Approximate values from a learned model for real and hypothetical materials:

With ML-r2SCAN+rVV10, we obtain for Ba2P2Te5 (P-3m1) a stiffness matrix element C11 of 50 GPa. Calculations on MgCuFeO4 (C2/m) with ML-r2SCAN+U yield a stiffness matrix element C11 of 263 GPa. With ML-DFT-r2SCAN, we obtain for Ni5Zn2Y (I4/mmm) a stiffness matrix element C11 of 216 GPa. Calculations on AcTaO4 (I41/a) with ML-DFT-r2SCAN yield a stiffness matrix element C11 of 188 GPa. Calculations on Ti6VPt (P4/mmm) with ML-DFT-r2SCAN yield a stiffness matrix element C11 of 176 GPa. With ML-r2SCAN+rVV10, we obtain for AgCuSr2Se4 (I-42m) a stiffness matrix element C11 of 82 GPa. With ML-DFT-r2SCAN, we obtain for SrIrGa2 (Cmcm) a stiffness matrix element C11 of 115 GPa. Calculations on CsLa2In2FeBi2 (Cmmm) with ML-r2SCAN+rVV10 yield a stiffness matrix element C11 of 66 GPa. Calculations on Mg4Si2Ga5 (P2/m) with ML-DFT-r2SCAN yield a stiffness matrix element C11 of 98 GPa. Calculations on Mn4Co8Sn3As (R-3m) with ML-DFT-r2SCAN yield a stiffness matrix element C11 of 324 GPa. With ML-DFT-r2SCAN, we obtain for UWO6 (P21/c) a stiffness matrix element C11 of 66 GPa. Calculations on GeBP2Ru2 (P4mm) with ML-DFT-r2SCAN yield a stiffness matrix element C11 of 344 GPa. Calculations on Li4Cu2O (P4/nmm) with ML-DFT-r2SCAN yield a stiffness matrix element C11 of 99 GPa. Calculations on ZnGa4O8 (P-1) with ML-r2SCAN+U yield a stiffness matrix element C11 of 257 GPa. Calculations on Mn5AuS8 (P6mm) with ML-DFT-r2SCAN yield a stiffness matrix element C11 of 99 GPa. With ML-DFT-r2SCAN, we obtain for Zr6AlTe2 (P-62m) a stiffness matrix element C11 of 173 GPa.